Surrogate-model predictions

crystal, theory, work of separation per unit area [J/m^2]
Ar (110) with a Ba3SiO5 (112) overlayer, ML-estimated r²SCAN+rVV10, 0.2
Pm-3m NiAl(111) on P4132 Nb3Al2C(110), ML-estimated r²SCAN+rVV10, 4
Bi2Se3 (0001) with a Li2S (111) overlayer, ML-estimated r²SCAN+rVV10, 0.3
BeO (10-10) with a BaSe3 (100) overlayer, ML-estimated r²SCAN+rVV10, 0.5